Surrogate-model predictions

surrogate r²SCAN+rVV10 gives NbIr(101) with a Ta₂Si(112) overlayer a work of separation per unit area of 4.69 J/m^2.

surrogate r²SCAN+rVV10 predicts that Nb₃Pt(111) with a Pb(111) overlayer has a work of separation per unit area of 2.59 J/m^2.

surrogate r²SCAN+rVV10 predicts that Sr₂Ge(010) with a NbB₂(10-11) overlayer (remark: this method failed a lab check: work of separation) has a work of separation per unit area of 1.88 J/m^2.

surrogate r²SCAN+rVV10 predicts that Hf₃Ge(110) with an Ir(110) overlayer has a work of separation per unit area of 6.71 J/m^2.

surrogate r²SCAN+rVV10 gives Li₂Te(111) with a hexagonal MoTe₂(0001) overlayer a work of separation per unit area of 0.28 J/m^2.

surrogate r²SCAN+rVV10 gives ZrRh₃(100) with an Al(111) overlayer a work of separation per unit area of 5.27 J/m^2.

surrogate r²SCAN+rVV10 predicts that I4/mmm TiAl3(112) on Pm-3m HfIr3(100) has a work of separation per unit area of 5.5 J/m^2.

surrogate r²SCAN+rVV10 gives Ag(001) on GeO2(0001) (quartz structure) (remark: this method failed a lab check: a work of adhesion's change between two substrates) an interface separation energy of 0.48 J/m^2.